Surrogate-model predictions

{"compound": "c-Si", "system": "nickel–copper complex (Ni_i–Cu_i)", "method": "surrogate HSE06", "E_b ((Cu_i–Ni_i)⁰ formed from Cu_i⁰ + Ni_i⁰, positive if bound) [eV]": 0.18}
{"compound": "3C-SiC", "system": "hydrogen–aluminum complex (H_i–Al_C)", "method": "ML-estimated HSE06", "remark": "shallow levels aren't counted", "(+/0) CTL below the CBM [eV]": 1.43}
{"compound": "beta-Si3N4", "system": "manganese–sodium complex (Mn_i–Na_Si)", "method": "ML-estimated HSE06", "E_b (n-type limit, E_F = E_c, positive if bound) [eV]": -0.03}
{"compound": "monoclinic ZrO2", "space_group": "#14", "system": "phosphorus–boron complex (P_O–B_Zr)", "method": "ML-estimated HSE06", "remark": "shallow levels aren't counted", "(4+/2+) CTL below the CBM [eV]": 2.71}
{"compound": "rutile SnO2", "space_group": "#136", "system": "tin-vacancy-assisted migration of tin-site manganese, q=-1", "method": "surrogate r2SCAN", "migration barrier [eV]": 3.26}
{"compound": "zincblende BAs", "space_group": "#216", "system": "diffusion of interstitial calcium, q=+2", "method": "ML-estimated HSE06", "migration barrier [eV]": 1.91}
{"compound": "zincblende InP", "space_group": "#216", "system": "chlorine–germanium complex (Cl_i–Ge_In)", "method": "ML-predicted HSE06", "remark": "shallow levels aren't counted", "(2+/0) CTL above the VBM [eV]": 0.5}
{"compound": "monoclinic HfO2", "space_group": "#14", "system": "diffusion of interstitial cadmium, q=0", "method": "estimated r2SCAN", "migration barrier [eV]": 2.17}
{"compound": "hexagonal GaN", "system": "rhenium–oxygen complex (Re_Ga–O_N)", "method": "estimated HSE06", "remark": "shallow levels aren't counted", "(+/0) CTL above the VBM [eV]": 2.32}
{"compound": "ordered Hf0.5Zr0.5O2", "space_group": "#7", "system": "phosphorus–aluminum complex (P_Zr–Al_Zr), an ordered alloy", "method": "ML-HSE06", "remark": "shallow levels aren't counted", "(+/0) CTL above the VBM [eV]": 0.9}
{"compound": "2H-MoS2", "system": "niobium–magnesium complex (Nb_Mo–Mg_Mo)", "method": "ML-estimated HSE06", "E_b (n-type limit, E_F = E_c, positive if bound) [eV]": -1.3}
{"compound": "CuAu-I ordered In0.5Ga0.5As", "space_group": "#115", "system": "copper–aluminum complex (Cu_Ga–Al_In), an ordered alloy", "method": "ML-HSE06", "E_b ((Al_In–Cu_Ga)⁻ formed from Al_In⁰ + Cu_Ga⁻, positive if bound) [eV]": 0.03}